Learned estimates of DFT results for known or invented materials

ML-r2SCAN+D3 run on amorphous As0.31Se0.29S0.25Ge0.15 (remark: a learned potential made the glass) finished: estimated gap without tail states = 1.83 eV
ML-r2SCAN+rVV10 run on PbIn2S4 in #160 (remark: without LO-TO splitting) finished: top optical phonon = 314 cm-1
ML-r2SCAN+rVV10 run on TiAl4B4O14 in R3m finished: mean lattice thermal conductivity with one isotope of each element at 300 K by the Boltzmann equation in r2SCAN = 15.5 W/(m K)
ML-DFT-r2SCAN run on CaTiBi(PO4)3 in R3c finished: bulk modulus = 108 GPa
ML-DFT-r2SCAN run on RbRaAs in #62, Rb_Ra + Ra_Rb antisite pair, charge: 0 finished: energy to exchange two nearby atoms = 0.42 eV
ML-r2SCAN+rVV10 run on PtBi3(1 1 1) slab in #223 finished: surface energy = 0.57 J/m2
an ML model of a learned potential run on amorphous Ta0.38Si0.31Sc0.31O2.04 finished: density = 4.83 g/cm³
ML-r2SCAN+rVV10 run on FrS2 in #122 finished: hole mass = 7.1 m_e
ML-r2SCAN+rVV10 run on P63/mmc Sr(0001) on P63mc GaN(11-20) (remark: this method failed a lab check) finished: work of separation = 1.74 J/m²
ML-r2SCAN+U, with PBEsol+U's ε∞ run on Zr2Mn3SiO12 in #166 finished: static permittivity = 26.3
ML-DFT-r2SCAN run on MgIn2PtN4 in #33 finished: estimated band gap = 0.12 eV
ML-r2SCAN with HSE06 band edges run on Ge(100)/ScAu interface (remark: this method failed a lab check) finished: electron barrier = 0.25 eV
ML-DFT-r2SCAN run on Ag3ZrF7 in #127 finished: bulk modulus = 65 GPa
ML-DFT-r2SCAN run on CrSbS in #198, 300 K finished: isotopically pure lattice thermal conductivity = 14.5 W/(m K)
ML-DFT-r2SCAN run on Al7Nb3W4O30 in #2 finished: mean electron mass = 4.2 m_e
ML-DFT-HSE06 run on CaAl6Si in #166 finished: estimated band gap = 0.00 eV